The ML-estimated Debye temperature of EuMn₂Bi₂ is 200 K at ambient temperature.

The ML-estimated Debye temperature of hexagonal F₂ (P6₃/mmc) is 158 K at ambient temperature.

The ML-estimated Debye temperature of Cs2HgS2 is 160 K at ambient temperature.